Machine-learning estimates, not calculations

crystal, theory, remark, work of separation [J/m²]
P42/mnm MoO2(100) on P3121 AlPO4(10-10), ML-predicted r2SCAN+rVV10, this method failed a lab check: work of separation, 1.25